Predictions of a model fitted to DFT for known or invented materials (not simulated directly)

We ran ML-HSE06 with spin–orbit coupling on the junction between gallium phosphide and indium arsenide on a (001) GaSb substrate (remark: this method failed a lab check) and found that its conduction band step from GaP to InAs is -0.32 eV.
We ran ML-HSE06 with spin–orbit coupling on the junction between SiSn (Sn fraction 0.125) and SiGe (Ge fraction 0.28125) on a (110) Si substrate (remark: this method failed a lab check) and found that its conduction band step from Si0.875Sn0.125 to Si0.71875Ge0.28125 is 0.29 eV.
When the junction between InGaAs (In fraction 0.8125) and InAlSb (In fraction 0.0625) on a (110) Al0.75Ga0.25Sb substrate is calculated with ML-HSE06 with spin–orbit coupling (remark: this method failed a lab check), the conduction band step from In0.8125Ga0.1875As to In0.0625Al0.9375Sb is 1.57 eV.
When In0.25Al0.1875Ga0.5625As/ZnSe on GaAs(110) is calculated with ML-HSE06 with spin–orbit coupling (remark: this method failed a lab check), the conduction band step from In0.25Al0.1875Ga0.5625As to ZnSe is 0.03 eV.
We ran ML-HSE06 with spin–orbit coupling on the junction between In0.375Ga0.625As0.5P0.5 and In0.625Al0.25Ga0.125As on a (001) In0.6875Ga0.3125P substrate (remark: this method failed a lab check) and found that its conduction band step from In0.375Ga0.625As0.5P0.5 to In0.625Al0.25Ga0.125As is -0.13 eV.
We ran ML-HSE06 with spin–orbit coupling on the junction between In0.25Al0.3125Ga0.4375N and CdZnO (Cd fraction 0.0625) on a (0001) In0.25Ga0.75N substrate (remark: this method failed a lab check) and found that its conduction band step from In0.25Al0.3125Ga0.4375N to Cd0.0625Zn0.9375O is -0.25 eV.
We ran ML-HSE06 with spin–orbit coupling on In0.4375Ga0.5625As0.3125P0.6875/In0.5Al0.1875Ga0.3125P on GaAs(001) (remark: this method failed a lab check) and found that its conduction band step from In0.4375Ga0.5625As0.3125P0.6875 to In0.5Al0.1875Ga0.3125P is 0.26 eV.
We ran ML-HSE06 with spin–orbit coupling on the junction between In0.25Al0.75P0.4375Sb0.5625 and CdS0.625Se0.3125Te0.0625 on a (110) In0.277Al0.723As substrate (remark: this method failed a lab check) and found that its conduction band step from In0.25Al0.75P0.4375Sb0.5625 to CdS0.625Se0.3125Te0.0625 is -0.68 eV.
When the junction between In0.125Al0.75Ga0.125As and gallium arsenide on a (110) Ge substrate is calculated with ML-HSE06 with spin–orbit coupling (remark: this method failed a lab check), the conduction band step from In0.125Al0.75Ga0.125As to GaAs is -0.16 eV.
We ran ML-HSE06 with spin–orbit coupling on Zn0.25Cd0.5Mg0.25Se/InAs0.375P0.625 on Zn0.3125Cd0.6875Se(001) (remark: this method failed a lab check) and found that its conduction band step from Zn0.25Cd0.5Mg0.25Se to InAs0.375P0.625 is -0.27 eV.
We ran ML-HSE06 with spin–orbit coupling on the junction between AlPSb (Sb fraction 0.9375) and gallium antimonide on a (001) GaSb substrate (remark: this method failed a lab check) and found that its conduction band step from AlP0.0625Sb0.9375 to GaSb is -0.39 eV.
When In0.1875Al0.6875Ga0.125P/Zn0.1875Cd0.8125S0.625Te0.375 on GaAs(001) is calculated with ML-HSE06 with spin–orbit coupling (remark: this method failed a lab check), the conduction band step from In0.1875Al0.6875Ga0.125P to Zn0.1875Cd0.8125S0.625Te0.375 is -0.35 eV.
When the junction between InGaSb (In fraction 0.625) and Al0.625Ga0.375As0.75Sb0.25 on a (001) In0.875Ga0.125As substrate is calculated with ML-HSE06 with spin–orbit coupling (remark: this method failed a lab check), the conduction band step from In0.625Ga0.375Sb to Al0.625Ga0.375As0.75Sb0.25 is 0.17 eV.
When InAs0.1875P0.8125/In0.75Al0.25P on GaAs0.3125Sb0.6875(110) is calculated with ML-HSE06 with spin–orbit coupling (remark: this method failed a lab check), the conduction band step from InAs0.1875P0.8125 to In0.75Al0.25P is 0.26 eV.
When the junction between magnesium selenide and In0.625Al0.375As0.75Sb0.25 on a (001) Al0.375Ga0.625Sb substrate is calculated with ML-HSE06 with spin–orbit coupling (remark: this method failed a lab check), the conduction band step from MgSe to In0.625Al0.375As0.75Sb0.25 is -0.72 eV.
When CdS0.75Se0.25/Al0.0625Ga0.9375As0.75P0.25 on GaAs(110) is calculated with ML-HSE06 with spin–orbit coupling (remark: this method failed a lab check), the conduction band step from CdS0.75Se0.25 to Al0.0625Ga0.9375As0.75P0.25 is 0.68 eV.